Crystal & Symmetry & System & Method & Result \\
\hline
Hf8P6Pb16O39 & C2/m, monoclinic & - & ML-r2SCAN & hole effective mass mh* 3.3 m₀ \\
Hf3F2S4 & C2/m, monoclinic & - & ML-r2SCAN+rVV10 & shear elastic modulus 34.3 GPa \\
AuIr(SO4)2 & C2/m, monoclinic & V_O^0 defect, at the O-rich extreme & ML-r2SCAN & E_f 2.20 eV \\
Bi4PdO7 & C2/m & Pd and Bi on each other's sites, charge: 0 & ML-r2SCAN & formation energy of a close antisite pair 1.79 eV \\